Machine-learning estimates for possibly hypothetical materials:

When bilayer NbNiTe2 is calculated with ML-r2SCAN+rVV10 (remark: this method failed a lab check), the work of adhesion is 0.374 J m-2. We ran ML-r2SCAN+rVV10 with HSE06 band edges on P63/mmc Ru(10-10) on Pm-3m Ca3PN(100), fit 3 (remark: this method failed a lab check) and found that its n-type barrier height is 1.31 eV. We ran ML-r2SCAN+rVV10 with HSE06 band edges on O replacing Se (OSe) in ordered Mg$_{0.75}$Hg$_{0.25}$Se (P$\bar{4}$3m) (at the allowed chemical potentials that minimize its formation energy) (remark: further charges may be stable) and found that its E$_{form}$ (E$_{F}$ at midgap) is 1.60 eV. When B1 S3 Y4 (Pm$\bar{3}$m) is calculated with ML-r²SCAN, the E$_{f}$ is -1.86 eV per atom. When As1 Ga1 Si2(101) surface (I$\bar{4}$2d) (from the bulk band edges) is calculated with ML-r²SCAN, the ionization potential is 4.80 eV. We ran ML-r²SCAN on amorphous Zr51Ni31Cu13W5 (remark: a learned potential made the glass) and found that its per-atom formation energy is -0.15 eV per atom. When Cl12 Mg3 N6 Pb1 Rb2 (P$\bar{1}$) is calculated with ML-r2SCAN+rVV10, the estimated electronic band gap is 4.25 eV. When m-LaVO$_{4}$ (010) with a cubic Co$_{2}$MnSi (111) overlayer is calculated with ML-r2SCAN+rVV10 with HSE06 band edges (remark: this method failed a lab check), the n-type barrier height is 0.77 eV.